Estimated by a model fitted to DFT

crystal  method  remark  work of separation [J m-2]
Fm3̄m Au(110)/Fd3̄m MgRh₂O₄(110) interface  ML-r2SCAN+rVV10  this method failed a lab check: work of separation  2.07
Ama2 Sr₂SnS₄(100)/Fm3̄m Ar(110) interface  ML-r2SCAN+rVV10  -  0.14
Pm3̄m NbIr₃(110)/Pm3̄m SrTiO₃(110) interface  ML-r2SCAN+rVV10  this method failed a lab check: work of separation  2.39
CuZn(110) on NaF(001) (rock salt structure)  ML-r2SCAN+rVV10  this method failed a lab check: a work of adhesion's change between two substrates  0.36
P6₃mc BeO(0001)A/R3̄m Ba₃P₂O₈(0001) interface  ML-r2SCAN+rVV10  -  1.77
Pm3̄m ScRh₃(110)/Pm3̄m NiAl(110) interface  ML-r2SCAN+rVV10  -  4.22
Cmcm TaB(010) on Fm-3m Th(110)  ML-r2SCAN+rVV10  -  3.75
I4₁/amd Mo₂N(100)/Pnma ZrPtGe(001) interface  ML-r2SCAN+rVV10  -  3.38